Predictions of a model fitted to DFT for possibly hypothetical materials (not calculations)

compound & symmetry & case & theory & remark & result \\
\hline
(111)-oriented monoclinic Ti₂P₃ surface & C2/m & - & ML-r2SCAN & - & surface energy 1.06 J/m² \\
TlHgSbS3 & Cmce & (111) surface, from the bulk band edges & ML-HSE06 & - & ionization energy 5.40 eV \\
monoclinic FrRb₂Ti₃Bi₈ & C2/m & - & ML-r2SCAN & - & bulk modulus 18.8 GPa \\
(110)-oriented tetragonal K₂ZnSnSe₄ surface & I4̄2m & - & ML-r²SCAN+rVV10 & - & ionization energy 3.60 eV \\
hexagonal Si₃N₄ & P6₃/m & Si on the N site (SiN) & ML-r²SCAN with HSE06 band edges & further charges may be stable & transition level above valence band (0/-1) 4.17 eV \\
Li3B2C6 & Fmm2 & (010) surface & ML-r2SCAN & - & surface energy 0.54 J/m² \\
amorphous SiO₂/HfO₂ gate stack with 50% Rb–50% Tb oxide dipole layer & - & - & ML-r2SCAN & a learned potential made the glass; this method failed a lab check; the HfO2 is largely crystalline & threshold shift -1.210 V \\
ZrC(100)/monolayer ZrS₂ & - & - & ML-r²SCAN+rVV10 & - & unrelaxed work of separation 0.90 J/m² \\
cubic LiCl(100)/orthorhombic BaGeO₃(001) interface & - & - & ML-r²SCAN+rVV10 & this method failed a lab check & work of separation 0.52 J/m² \\
triclinic Tc₄O₇F & P1 & - & ML-HSE06 & - & predicted band gap 0.92 eV \\
monoclinic Y₅Mn₅Be₆Co₁₂Rh₁₂ & P2/m & - & ML-PBEsol & - & phonon-limited resistivity at 300 K 58 μΩ cm \\
Al3SN & Pm-3m & neutral S vacancy, S-rich & ML-r2SCAN & - & formation energy 1.65 eV \\
(100)-oriented monoclinic Ca₂ZrO₄ surface & P2₁/m & - & ML-r²SCAN+rVV10 & - & ionization energy 5.38 eV \\
monolayer MoSi2N4 on Td-MoTe2 & - & - & ML-r²SCAN+rVV10 with HSE06 band edges & this method failed a lab check & electron barrier 1.03 eV \\
(101̄4)-oriented rhombohedral Sc₂STe surface & R3̄m & - & ML-RPBE & - & adsorption energy of CO by RPBE -0.74 eV \\
tetragonal AlInP₂(100) [zincblende (110)]/monoclinic MnPS₃(001) & - & - & ML-r²SCAN+rVV10 with HSE06 band edges & - & valence offset (film less substrate) 1.08 eV \\